Estimates, from a fitted model

# ML-estimated static dielectric constant; ML-estimated average atomic volume [Å³]
Ba2As2O7 | 9, 16.70
NbTiYbO₆ | 27, 11.75
Cl₃Sb₂ (#166) | 18, 29.9
CoSmF₄ | 9, 13.45
Rb2SrV4O12 | 9, 17.56
Na₀.₃Rb₂.₇ErP₂O₈ | 9, 15.55
ZnPr₂SrO₅ | 24, 14.23
VYS₄ | 12, 22.0
Sr5V2P2O15 | 9, 14.08
Fe0.23Y0.77VO4 | 13, 13.17
P₀.₇Sb₀.₃AgN₂ (#166) | 12, 12.41
TeFe₂O₂ | 20, 14.67
Co₂CO₄ | 8, 9.96
Nb₃Ti₃HfLa₃O₂₀ | 41, 12.86
Ni₃Cd₂Na₃Cl₁₃ | 5.8, 23.2
zinc metagermanate | 13, 10.09